Predictions of a model fitted to DFT for materials that may not exist.

ML-r2SCAN+rVV10 predicts that As54Sb28Se18 glass (remark: a learned potential made the glass) has a density of 5.31 g/cm³.
ML-HSE06 + spin-orbit coupling predicts that the interface of Al0.375Ga0.625As0.875P0.125 with AlP, strained to ZnS (110) (remark: this method failed a lab check) has an electron barrier from the first layer into the second of -0.35 eV.
ML-r2SCAN gives Co2Pd2Au (space group I4/mmm) a shear modulus of 60 GPa.
ML-HSE06 + spin-orbit coupling gives the interface of InGaAs (50% In) with ZnSTe (81.25% Te), strained to InAs0.25P0.75 (001) (remark: this method failed a lab check) a hole barrier from the first layer into the second of 0.18 eV.
ML-r2SCAN predicts that FeGeMn2Si3 (space group C2/m) has a shear modulus of 112 GPa.
ML-HSE06 gives CaCo2Ge2Mn (space group C2/m) an estimated band gap of 0.00 eV.
ML-r2SCAN+rVV10 gives ZnO-SiO2-TiO2 glass (molar ratio 44:31:25) (remark: a learned potential made the glass) a density of 3.93 g/cm³.
ML-r2SCAN+rVV10 predicts that In2O3-GeO2-SnO2 glass (molar ratio 35.1:58.1:6.8) (remark: a learned potential made the glass) has a formation energy of -1.77 eV/atom.
ML-r2SCAN+rVV10 gives amorphous Ti48Zr33Al19 oxide (remark: a learned potential made the glass) a density of 4.39 g/cm³.
ML-HSE06 gives amorphous As59Al34Ti7 oxide (remark: a learned potential made the glass) an estimated gap with tail states of 4.60 eV.
ML-r2SCAN predicts that the B6Co21Zn2 (100) surface (space group Fm-3m) has a surface energy of 2.48 J/m2.
an ML model of the study of adsorption in HSE06+D4 (starting from r2SCAN's structures) gives the CHf2N (10-14) surface (space group R-3m) an adsorption energy of O by HSE06+D4 of 0.05 eV.